Learned estimates of DFT results for possibly hypothetical materials (not first-principles results)

compound; theory; remark; ideal work of separation with unrelaxed surfaces [J/m²]
crystalline Re3Cr/amorphous HfO2 gate stack; ML-r2SCAN; a learned potential made the glass; 2.5
CoY/amorphous HfO2 gate stack; ML-r2SCAN; a learned potential made the glass; 3.1
CaMn/amorphous HfSiO4 gate stack; ML-r2SCAN; a learned potential made the glass; 2.4
crystalline Ir3Cu/amorphous Al2O3 gate stack, with 4.5 O/nm² at the interface; ML-r2SCAN; a learned potential made the glass; 1.5
crystalline Al3Ag/amorphous SiO2 gate stack; ML-r2SCAN; a learned potential made the glass; 0.8
crystalline RhZr on amorphous ZrO2 with 4.5 O/nm² between them; ML-r2SCAN; a learned potential made the glass; 4.1
Pt3Al on amorphous SiO2; ML-r2SCAN; a learned potential made the glass; 0.5
crystalline RhHf/amorphous Al2O3 gate stack, with 2 O/nm² at the interface; ML-r2SCAN; a learned potential made the glass; 3.5
Sr3Ca on amorphous SiO2; ML-r2SCAN; a learned potential made the glass; 3.2
Mo3Lu on amorphous ZrO2 with 4.5 O/nm² between them; ML-r2SCAN; a learned potential made the glass; 3.9
Ta3Ru/amorphous ZrO2 gate stack; ML-r2SCAN; a learned potential made the glass; 3.6
crystalline La3V/amorphous Al2O3 gate stack; ML-r2SCAN; a learned potential made the glass; 3.5
Mn/amorphous HfSiO4 gate stack, with 2 O/nm² at the interface; ML-r2SCAN; a learned potential made the glass; 1.5
Cd3Ta/amorphous HfO2 gate stack; ML-r2SCAN; a learned potential made the glass; 0.8
PtRh/amorphous SiO2 gate stack; ML-r2SCAN; a learned potential made the glass; 0.5
crystalline V3AlN4/amorphous HfO2 gate stack; ML-r2SCAN; a learned potential made the glass; 2.0
crystalline Lu3Pt/amorphous SiO2 gate stack; ML-r2SCAN; a learned potential made the glass; 3.4
MgNi/amorphous ZrO2 gate stack; ML-r2SCAN; a learned potential made the glass; 2.1
SnSr on amorphous Al2O3 with 4.5 O/nm² between them; ML-r2SCAN; a learned potential made the glass; 2.4
TiCr/amorphous SiO2 gate stack; ML-r2SCAN; a learned potential made the glass; 2.9
La3Zn on amorphous Al2O3; ML-r2SCAN; a learned potential made the glass; 3.1
crystalline Ti3NiC4 on amorphous Al2O3 with 2 O/nm² between them; ML-r2SCAN; a learned potential made the glass; 3.0
crystalline Mo3Ta/amorphous HfO2 gate stack, with 4.5 O/nm² at the interface; ML-r2SCAN; a learned potential made the glass; 3.0
Ga3Al on amorphous ZrO2; ML-r2SCAN; a learned potential made the glass; 1.4